Approximate values: calculated results with some random noise added.

[approximate r²SCAN+rVV10] The unrelaxed interfacial cleavage energy for WSe$_{2}$ monolayer contacted by Re (10$\bar{1}$0) is about 1.15 J m-2.
This section concerns monolayer Bi2Se3 on CoSi2(111), whose unrelaxed interfacial cleavage energy in approximate r²SCAN+rVV10 is 0.6 J m-2.
The approximate r²SCAN work of separation with slabs frozen at the interface geometry for crystalline V$_{3}$AlN$_{4}$/a-Al$_{2}$O$_{3}$ (remark: a learned potential made the glass) is about 1.29 J m-2.
Our approximate r²SCAN+rVV10 estimate of the unrelaxed interfacial cleavage energy for GaTe monolayer contacted by TiTe$_{2}$ is 0.31 J m-2.
For reference, the approximate r²SCAN+rVV10 unrelaxed interfacial cleavage energy for SnO monolayer contacted by NbC (100) is about 0.61 J m-2.
As for HfMo/a-SiO$_{2}$ (remark: a learned potential made the glass), the work of separation with slabs frozen at the interface geometry with approximate r²SCAN comes out at 2.93 J m-2.
As for monolayer ZrS3 on Y(0001) (remark: the sheet didn't stay whole), the unrelaxed interfacial cleavage energy with approximate r²SCAN+rVV10 comes out at 6.0 J m-2.
The approximate r²SCAN+rVV10 unrelaxed interfacial cleavage energy for WSSe monolayer (Se side down) contacted by TiSe$_{2}$ is 0.83 J m-2.
For Hf$_{3}$Ca/a-Al$_{2}$O$_{3}$ (remark: a learned potential made the glass), the work of separation with slabs frozen at the interface geometry expected from approximate r²SCAN is about 2.69 J m-2.
The approximate r²SCAN result for the work of separation with slabs frozen at the interface geometry of AlTi/a-HfO$_{2}$ (remark: a learned potential made the glass) is about 1.70 J m-2.
